(112)-oriented Gd2MnO8Se surface in Cmmm
functional: ML-r2SCAN+U
surface energy: 0.89 J/m2

(211)-oriented Mg2STe surface in I-42d
functional: ML-r2SCAN
surface energy: 0.58 J/m2

YNi3Cu2 in P6/mmm, (10-11) surface
functional: ML-r2SCAN
surface energy: 1.97 J/m2

(10-10)-oriented AlCNb2 surface in P6_3/mmc
functional: ML-r2SCAN
surface energy: 2.21 J/m2